Machine-learning estimates, not calculations

monoclinic HfO2 (P21/c), Hf vacancy with the Co_i defect as its nearest neighbour by ML-HSE06 -> binding energy of the neutral pair 6.86 eV
4H-SiC, C vacancy paired with the As_C substitutional defect at nearest-neighbour distance by estimated HSE06 -> binding energy (positive if they attract) (As_C(+1) + v_C(-1) → As_C–v_C(0)) 1.66 eV
zinc-blende BAs, substitutional Ta on the B site with one F atom in an interstitial position as its nearest neighbour by ML-predicted HSE06 -> binding energy (positive if they attract) (Ta_B(+1) + F_i(-1) → Ta_B–F_i(0)) 1.13 eV
HfSiO4 (I41/amd), La on Si's site next to interstitial vanadium (V, which isn't a vacancy) by ML-predicted HSE06 hybrid DFT -> binding energy of the complex ((La_Si-vanadium_i)^• formed from La_Si′ + vanadium_i^••, isolated defects minus complex) 1.39 eV
β-Si3N4, I_N substitution next to substitutional silicon on the nitrogen sublattice by surrogate HSE06 -> binding energy (Fermi level at the conduction band's bottom) 0.21 eV
zinc-blende CdTe, Ag occupying one Cd site with C on the Cd sublattice as its nearest neighbour by ML-predicted HSE06 -> binding energy (positive if they attract) (Ag_Cd(-1) + C_Cd(+2) → Ag_Cd–C_Cd(+1)) 0.69 eV
diamond-cubic Ge (Fd-3m), interstitial O next to interstitial vanadium (V, which isn't a vacancy) by surrogate DFT-HSE06 -> E_bind (positive if bound) for O_i^{0} + vanadium_i^{2+} → (O_i–vanadium_i)^{2+} 0.51 eV
bixbyite Sc2O3, B on Sc's site next to F on O's site by ML-predicted HSE06 -> binding energy of the complex formed via B_Sc(0) + F_O(+1) → B_Sc–F_O(+1) 0.73 eV
diamond cubic Si (Fd-3m), Te in place of one Si atom next to a Co interstitial by surrogate HSE06 -> binding energy (attraction positive) for Te_Si(0) + Co_i(0) → Te_Si–Co_i(0) 0.45 eV
diamond, first-neighbour pair formed by Cr at an interstitial site and an interstitial Li atom by estimated HSE06 -> energy lowering upon pairing, Cr_i(-1) + Li_i(0) → Cr_i–Li_i(-1) 3.11 eV
h-BN (P63/mmc), Se occupying one N site with a single Ti atom replacing B as its nearest neighbour by ML-estimated HSE06 -> reaction energy gain for Se_N(+1) + Ti_B(0) → Se_N–Ti_B(+1) 0.7 eV
monoclinic Ga2O3, complex of carbon substituting for oxygen and interstitial nitrogen by ML-predicted HSE06 -> energy gain upon C_O(0) + N_i(0) → C_O–N_i(0) 1.67 eV
rutile SnO2, nearest-neighbour pair of K occupying one Sn site and the Ca_Sn substitutional defect by surrogate HSE06 -> fixed-charge binding energy (q = -4) -0.69 eV
zinc-blende GaSb, missing gallium atom beside a copper atom occupying a gallium site by estimated HSE06 -> pair binding energy for a Fermi level at the valence band's top 0.53 eV
hexagonal La2O3, extra Cu atom between lattice sites adjacent to Ag on the La sublattice by ML-HSE06 -> binding energy (positive if they attract) (Ag_La(-2) + Cu_i(+2) → Ag_La–Cu_i(0)) 1.36 eV
alpha-Al2O3, Sn on Al's site next to interstitial Cl by ML-estimated HSE06 -> binding energy (positive if they attract) (Sn_Al(+1) + Cl_i(0) → Sn_Al–Cl_i(+1)) 0.24 eV
bixbyite In2O3, single Cd atom replacing In with one Be atom in place of a host In atom as its nearest neighbour by estimated HSE06 -> binding energy for all-neutral constituents 1.08 eV
bulk 2H-WS2, La_W substitutional defect adjacent to substitutional Mg on the W site by ML-predicted HSE06 -> energy lowering upon pairing, La_W(+1) + Mg_W(0) → La_W–Mg_W(+1) 1.85 eV
SiGe, ordered as zinc blende (the real alloy is random), V_Ge defect next to N substituting for Ge by estimated HSE06 -> binding energy when E_F lies at mid-gap 1.15 eV
fluorite CaF2, nearest-neighbour configuration of Br at a site normally held by F and Se on the F sublattice by ML-HSE06 -> binding energy associated with Br_F(+2) + Se_F(+3) → Br_F–Se_F(+5) 0.02 eV
hexagonal GaN, one Cd atom in place of a host Ga atom directly beside substitutional Hf on the Ga site by ML-HSE06 -> complex binding energy, Cd_Ga(-1) + Hf_Ga(+1) → Cd_Ga–Hf_Ga(0) 0.56 eV
rock-salt MgO, Sc at a Mg site paired with a Be atom at an interstitial site by ML-predicted HSE06 -> equilibrium binding energy at mid-gap -0.98 eV
zinc-blende GaP, W on Ga's site next to interstitial Li by ML-HSE06 -> neutral complex dissociation energy 1 eV
monoclinic ZrO2, nearest-neighbor pair of a zirconium vacancy and lithium substituting for zirconium by estimated HSE06 -> fixed-charge binding energy (q = -7) -1.4 eV